| formula | space group | system | functional | remark | result |
|---|---|---|---|---|---|
| GaV3O9 | C2/c | Ga on V's site | ML-HSE06 | further charges may be stable | (0/−1) CTL above the VBM 1.84 eV |
| interface between Fe3Tc and ZrO2, interfacial oxygen 4.5 nm⁻² | - | - | ML-r2SCAN | a learned potential made the glass | unrelaxed work of separation 2.75 J/m2 |